Calculated results with some random noise added

| Formula | Symmetry | System | Method | Remark | Result |
|---|---|---|---|---|---|
| ferroelectric orthorhombic hafnium oxide | - | O monovacancy adjacent to Hf-site Sc | approximate HSE | - | transition level above valence band (+1/0) 3.79 eV |
| HZO | Pc, no. 7 | Hf-site Si adjacent to Hf-site Sc, chemically ordered alloy | approximate HSE | the host may rearrange around Sc_Hf–Si_Hf(+1) | binding energy (positive if they attract) (Sc_Hf(0) + Si_Hf(+1) → Sc_Hf–Si_Hf(+1)) 0.08 eV |
| theta-alumina | - | Al-site Si adjacent to Al-site Si | approximate HSE | - | binding energy (positive if they attract) (between neutral defects) 1.63 eV |